Machine-learning estimates, not calculations

Crystal, System, Theory, Pairing energy for Bi_Si^× + Mn_i^× → (Bi_Si-Mn_i)^× (isolated defects minus complex) [eV]
c-silicon, interstitial manganese neighboring substitutional bismuth, ML-HSE06, 0.44